Surrogate-model predictions

NaTl-type LiGa(100) on trigonal Ni2In3(01-11)
functional: ML-predicted r2SCAN+rVV10
work of separation W_sep: 1.87 J m-2

TaN(10-10) (P-6m2) on orthorhombic Li2PdO2(011)
functional: ML-predicted r2SCAN+rVV10
remark: this method failed a lab check: work of separation
work of separation W_sep: 0.78 J m-2

Ni(001) on Ta2C(01−12) (anti-CdI2 structure)
functional: ML-predicted r2SCAN+rVV10
remark: this method has passed no lab check, and failed one on pairs that react
work of separation W_sep: 4.39 J m-2

cubic CdTe(111)B on cubic C(111)
functional: ML-predicted r2SCAN+rVV10
work of separation W_sep: 2.19 J m-2

I41/amd TiO2(112) on Cmcm Gd3NbO7(010)
functional: ML-predicted r2SCAN+rVV10
work of separation W_sep: 1.72 J m-2

hexagonal NbAu2(11-20) on tetragonal Zr3Te(110)
functional: ML-predicted r2SCAN+rVV10
work of separation W_sep: 4.05 J m-2

P21/c MoO2(010) on Fd-3m LaPt2(111)
functional: ML-predicted r2SCAN+rVV10
work of separation W_sep: 3.03 J m-2

cubic Si(110) on perovskite GdGaO3(100)
functional: ML-predicted r2SCAN+rVV10
work of separation W_sep: 1.99 J m-2

tetragonal FeNi(101) on hexagonal CuS(0001)
functional: ML-predicted r2SCAN+rVV10
work of separation W_sep: 2.7 J m-2

cubic PtAl(110) on cubic SrTiO3(110)
functional: ML-predicted r2SCAN+rVV10
remark: this method failed a lab check: work of separation
work of separation W_sep: 1.52 J m-2

cubic LaNi2(111) on trigonal Ti3O(0001)
functional: ML-predicted r2SCAN+rVV10
work of separation W_sep: 3.03 J m-2

zinc-blende ZnTe(100) on cubic BaZrO3(110)
functional: ML-predicted r2SCAN+rVV10
work of separation W_sep: 0.75 J m-2